# Learned estimates of DFT results for materials that may not exist

NHf2In9 (P4/mmm) by ML-r2SCAN → G 16.4 GPa
barium fluoride (111)/strontium oxide (100) interface by ML-r2SCAN+rVV10 with HSE06 band edges → valence band lineup (film measured from the substrate) -3.99 eV
W5Zn4P3 (R3m), (10-14) surface by ML-r2SCAN → γ_surf 1.65 J/m^2
AcGe2Sb2As10S9 (P-3) by ML-r2SCAN → bulk modulus 19.0 GPa
Mg2MnBeSe4 (Cc) by ML-r2SCANh (remark: without LO-TO splitting) → highest phonon wavenumber at q = 0 (without LO–TO splitting) 426 cm^-1
TiMn6Ga9As5Rh2 (R-3m) by ML-r2SCAN → unscreened plasma frequency 2.85 eV
lead(111)/ScNi2(100) interface by ML-r2SCAN+rVV10 (remark: this method failed a lab check) → ideal work of separation 2.37 J/m^2
Ca2Ru2O7 (Fd-3m) by ML-HSE06 → estimated band gap 1.27 eV
Sc32PN31 (Cm) by ML-r2SCAN → estimated band gap 0.32 eV
RbAlCOCl4 (P-1), (001) slab by ML-r2SCAN+rVV10 → γ_surf 0.13 J/m^2
Sc5TiZn6 (Cmmm) by ML-r2SCAN → enthalpy of formation -0.36 eV per atom
Mn3Nb2Sb4P4Os3 (C2), (110) slab by ML-r2SCAN → workfunction 4.70 eV
LiY4H5 (I4/m) by ML-r2SCAN+rVV10 → bulk modulus 61 GPa
ZnMgSe (Zn content 6.25%)–Zn0.375Cd0.5Mg0.125Se heterointerface, (001) orientation, at the in-plane lattice constant of ZnTe by ML-HSE06 with spin–orbit coupling (remark: this method failed a lab check) → conduction band lineup (second layer measured from the first layer) -0.85 eV
ThSeS (P3m1) by ML-r2SCAN → r2SCAN high-frequency relative permittivity 6.52
Li10Cd2Si5Hg3Se20 (Cm), neutral Se vacancy defect (v(Se)), μ_Se at the Se-rich limit by ML-r2SCAN+rVV10 → defect formation energy 1.51 eV